These calculated values have been blurred a little, so none is exact

The N-on-O substitution paired with a vacant O site at nearest-neighbour distance in monoclinic HfO2 was studied in approximate HSE06 (remark: the host may rearrange around N_O–v_O(+5)), where its transition level above valence band (+5/+4) equals 1.49 eV.
Within approximate HSE06, an extra H atom between lattice sites immediately neighbouring Au substituting for Si in silicon is found to have an energy of the +1/0 transition above the valence band top of 1.01 eV.